Compound & Symmetry & System & Functional & Result \\
\hline
FeC₂O₄(001) slab & #14 & from the bulk band edges & ML-r²SCAN+U & ionization energy 6.38 eV \\
K3N7 & Pm-3m & - & ML-DFT (r2SCAN) & predicted band gap 3.02 eV \\